{"compound": "HgCd2BeTe4", "space_group": "I-4", "system": "Hg on Cd's site", "method": "ML-HSE06", "remark": "further charges may be stable", "(+1/0) defect level above the top of the valence band [eV]": 0.0}
{"compound": "RuTeSe", "space_group": "Pca21, No. 29", "system": "Se vacancy", "method": "ML-HSE06", "remark": "further charges may be stable", "(+1/0) defect level above the top of the valence band [eV]": 0.6}
{"compound": "Sr2CuGaO3S", "space_group": "P4/nmm, No. 129", "system": "Mg dopant on a Cu site", "method": "ML-r2SCAN with HSE06 band edges", "remark": "further charges may be stable", "(+1/0) defect level above the top of the valence band [eV]": 2.1}
{"compound": "Mg2ZnTe3", "space_group": "Cc, No. 9", "system": "Ni dopant on a Mg site", "method": "ML-HSE06", "remark": "further charges may be stable", "(+1/0) defect level above the top of the valence band [eV]": 0.0}
{"compound": "C12H17PS3", "space_group": "P21, No. 4", "system": "Al dopant on a H site", "method": "ML-r2SCAN+rVV10 with HSE06 band edges", "remark": "further charges may be stable", "(+1/0) defect level above the top of the valence band [eV]": 1.1}
{"compound": "Cs2Te3", "space_group": "Cmc21, No. 36", "system": "F dopant on a Te site", "method": "ML-HSE06", "remark": "further charges may be stable", "(+1/0) defect level above the top of the valence band [eV]": 0.5}
{"compound": "Ca2Ge (dicalcium germanide)", "space_group": "Pnma, No. 62", "system": "Ge self-interstitial", "method": "ML-HSE06", "remark": "further charges may be stable", "(+1/0) defect level above the top of the valence band [eV]": 0.2}
{"compound": "SrIn2S4 (strontium thioindate)", "space_group": "Fddd, No. 70", "system": "Sc dopant on an In site", "method": "ML-HSE06", "remark": "further charges may be stable", "(+1/0) defect level above the top of the valence band [eV]": 0.2}
{"compound": "Bi4PoTe4Se", "space_group": "R3m", "system": "P on Se's site", "method": "ML-r2SCAN with HSE06 band edges", "remark": "further charges may be stable", "(+1/0) defect level above the top of the valence band [eV]": 0.0}
{"compound": "Ba4TaAuN4", "space_group": "P-62c, No. 190", "system": "S dopant on a N site", "method": "ML-HSE06", "remark": "further charges may be stable", "(+1/0) defect level above the top of the valence band [eV]": 1.2}
{"compound": "MgW2O6", "space_group": "Pbcn, No. 60", "system": "antisite W on the Mg sublattice", "method": "ML-DD-RSH-CAM", "remark": "further charges may be stable", "(+1/0) defect level above the top of the valence band [eV]": 2.2}
{"compound": "La2Se3 (dilanthanum triselenide)", "space_group": "C2/m, No. 12", "system": "N dopant on a Se site", "method": "ML-DD-RSH-CAM", "remark": "further charges may be stable", "(+1/0) defect level above the top of the valence band [eV]": 0.6}
{"compound": "Cu2InGaS4", "space_group": "I-4, No. 82", "system": "Sn dopant on an In site", "method": "ML-HSE06", "remark": "further charges may be stable", "(+1/0) defect level above the top of the valence band [eV]": 1.3}
{"compound": "MgCd3Se4", "space_group": "P-43m", "system": "In on Cd's site", "method": "ML-HSE06", "remark": "further charges may be stable", "(+1/0) defect level above the top of the valence band [eV]": 2.0}
{"compound": "HfO2 (hafnium(IV) oxide)", "space_group": "Pca21, No. 29", "system": "Ta dopant on a Hf site", "method": "ML-HSE06", "remark": "further charges may be stable", "(+1/0) defect level above the top of the valence band [eV]": 4.7}
{"compound": "MgHf2O5", "space_group": "Cmcm, No. 63", "system": "Nb dopant on a Hf site", "method": "ML-HSE06", "remark": "further charges may be stable", "(+1/0) defect level above the top of the valence band [eV]": 4.1}